Surrogate-model predictions

formula  space group  case  method  remark  result
4H-SiC  -  complex of an In_Si substitution and titanium in place of one silicon atom  ML-predicted HSE06  shallow levels aren't counted  0/-1 level, VBM-referenced 0.33 eV
α-quartz SiO2  -  complex of a Be_Si substitution and interstitial Li  estimated HSE06  shallow levels aren't counted  transition level above valence band (0/-1) 1.76 eV
Hf0.5Zr0.5O2 in hafnia's polar orthorhombic form, with Hf and Zr in alternate (001) planes  -  O at a site normally held by Hf and the Li_i defect side by side  ML-predicted HSE06  shallow levels aren't counted  (+2/+1) level measured from the valence band maximum 1.23 eV
diamond cubic Si  Fd-3m  Sn on Si's site next to interstitial vanadium (V, which isn't a vacancy)  surrogate HSE06  shallow levels aren't counted  transition level above valence band (+1/0) 1.02 eV
sapphire (Al2O3)  -  Be on Al's site next to Ge on Al's site  estimated HSE06  shallow levels aren't counted  -2/-4 thermodynamic level (from VBM) 8.09 eV
monoclinic HfO2  P21/c  Ag on Hf's site next to La on Hf's site  ML-estimated HSE06  shallow levels aren't counted  transition level for -3/-4 relative to the VBM 2.39 eV
monoclinic Ga2O3  -  vacancy left by a missing O atom next to one Be atom in an interstitial position  surrogate HSE06  shallow levels aren't counted  thermodynamic charge transition level (+4/+2) from the valence band 2.05 eV
wurtzite ZnO  -  V_Zn-Mn_i complex  ML-estimated HSE06  shallow levels aren't counted  position of the +2/+1 level above the VBM 0.47 eV